Properties predicted by machine learning for known or invented materials (not first-principles results):

Calculations on trigonal BiRhWO6 (bismuth rhodium tungsten oxide) (P3) with ML-r2SCAN+U yield a modulus of rigidity of 48.1 GPa.
Calculations on O on P's site in FeP4 (P21/c) with ML-r2SCAN with HSE06 band edges (remark: further charges may be stable) yield a transition level ε(0/−) measured from the VBM of 1.65 eV.
Calculations on monoclinic Sr4TlO(ScO3)3 (Cm) with ML-hybrid DFT (HSE06) yield an ion-clamped dielectric constant of 3.92.
With ML-r2SCAN+U, we obtain for the neutral Vac_O defect in tetragonal RaCd2V2O8 (radium cadmium vanadium oxide) (I4_1/acd) (O-rich) an E_f of 4.56 eV.
Calculations on Sc6Mg2FeCo (R3m) with ML-DFT (r2SCAN) yield a Drude plasma frequency of 1.98 eV.
Calculations on amorphous Si64Zn17Zr10Mo9 oxide with ML-r2SCAN+rVV10 (remark: a learned potential made the glass) yield a density of 3.15 g/cm^3.
With ML-hybrid DFT (HSE06), we obtain for the (001) surface of UV2O7(SeO3) (P-1) (from the bulk band edges) a valence band maximum below the vacuum level of 8.80 eV.
With ML-DFT (r2SCAN), we obtain for AlNbO4 (I41md) an effective mass of electrons of 1.50 m₀.